Machine-learning estimates, not calculations

Crystal; Case; Functional; Remark; CBM-referenced depth of ε(+1/0) [eV]
4H-SiC; one Ni atom in an interstitial position and Al at a site normally held by Si side by side; estimated HSE06; shallow levels aren't counted; 2.49